Machine-learning estimates for materials that may not exist (not simulated directly):

| Compound | Method | Remark | low-frequency dielectric constant |
|---|---|---|---|
| amorphous Ge–Sb–Te–Se (8 at.% Ge, 9 at.% Sb, 21 at.% Te and 62 at.% Se) | ML-DFT-r2SCAN | a learned potential made the glass | 18 |
| amorphous Zr0.57Y0.24La0.19Ox | ML-DFT-r2SCAN | a learned potential made the glass | 23 |
| amorphous Sn76Al16Mg8 oxide | ML-DFT-r2SCAN | a learned potential made the glass | 14 |
| amorphous Sn0.6Ga0.24Si0.13Hf0.03Ox | ML-DFT-r2SCAN | a learned potential made the glass | 13 |